These notes report only estimates from a machine-learned model of what the named methods would give, not calculations or measurements. Some random noise has been added.

Here the binding energy (positive if they attract) (between neutral defects) for a V(In)-Ge(Ga) pair in CuAu-I ordered In₀.₅Ga₀.₅As (P4̄m2, ordered alloy phase) is given by ML-predicted DFT-HSE06 as 0.4 eV.
When an extra Ni atom between lattice sites attached to the dopant-decorated vacancy MgV in diamond cubic silicon is treated with ML-predicted DFT-HSE06, the trap binding energy (last interstitial only, all species neutral, positive if trapped) is 2.9 eV.
Property: Eb (> 0 is attractive) for neutral defects; system: a Ni–O defect pair (Ni_Si–O_i) in Si (elemental silicon); ML-predicted DFT-HSE06 value: 0.1 eV.
With the ML-predicted DFT-r2SCAN functional, the film-substrate work of separation (including relaxation, with the impurity remaining on the surface where it is more stable) for SiO₂ (101) (α-cristobalite type) covered first with 6.5e14 Cr atoms per square centimetre and then with Cr (110) (remark: not checked against measurements) works out to 0.20 J m-2.
The binding energy (positive if they attract) (between neutral defects) obtained with ML-predicted DFT-HSE06 for a P–In defect pair (PO–InSc) in cubic scandium sesquioxide (No. 206) is 0.00 eV.
In the ML-predicted DFT-r2SCAN description of substitutional Se on the Si site at the interface of Si (100) with an overlayer of TaB₂ (remark: an idealized interface), the segregation energy (negative when the best interface site is more stable than a site inside the semiconductor) is -1.4 eV.
In the ML-predicted DFT-HSE06 description of 1L MoTe₂ containing the Ru adatom and a single O atom replacing Mo as nearest neighbours (remark: all defects neutral), the defect-pair binding energy is 2.8 eV.
With ML-predicted DFT-HSE06, the binding energy (positive if they attract) (between neutral defects) for the vacancy-Sc pair (V_Sn–Sc_Sn) in rutile stannic oxide (P42/mnm) is -0.5 eV.
Using ML-predicted DFT-HSE06, we find that the pair binding energy (neutral defects, positive means attraction) for a Hf–Zr defect pair (Hf_Sn–Zr_i) in α-SnO is 0.3 eV.
For the complex formed by a substitutional Pd dopant and a substitutional Mg dopant (Pd<sub>Ge</sub>–Mg<sub>Ge</sub>) in germanium, the E<sub>bind</sub> for neutral defects (positive if bound) at the ML-predicted DFT-HSE06 level of theory is about 1.2 eV.
ML-predicted DFT-HSE06 puts the binding energy of the complex (neutral pair from neutral constituents, positive means attraction) for a complex of a bismuth-on-oxygen substitution and the oxygen self-interstitial in rutile GeO₂ (P4₂/mnm) at 3.9 eV.
For the association energy for neutral defects (energy cost of separating the pair) for interstitial scandium adjacent to carbon replacing selenium in cubic zinc(II) selenide, the ML-predicted DFT-HSE06 value is 4.50 eV.
ML-predicted DFT-r2SCAN puts the dopant segregation energy (positive if the dopant prefers the semiconductor interior to every interface site) for the C_Si substitutional defect at an interface site in the Y₂Au/SiGe (110) stack (remark: an idealized interface) at -0.9 eV.
